ML-r²SCAN predicts that Ni3GaZn2 [P6/mmm, #191] has an energy of formation of -0.24 eV/atom.
ML-r²SCAN gives In10Fe3Ir6O5 [P1, #1] an energy of formation of -0.62 eV/atom.
ML-r²SCAN predicts that CuGaSi2O8 [C2/c, #15] has an energy of formation of -1.99 eV/atom.
ML-r²SCAN predicts that Ba4Ra2Sc2Fe4O15 [P-3, #147] has an energy of formation of -2.74 eV/atom.
ML-r²SCAN gives LuGa3O6 [R-3m, #166] an energy of formation of -2.46 eV/atom.
ML-r²SCAN predicts that CoSi3 [Im-3, #204] has an energy of formation of -0.11 eV/atom.
ML-rev-vdW-DF2 gives CsSnS3 [P-1] an energy of formation of -0.76 eV/atom.
ML-r²SCAN predicts that ScSrTe [P4/nmm, #129] has an energy of formation of -1.12 eV/atom.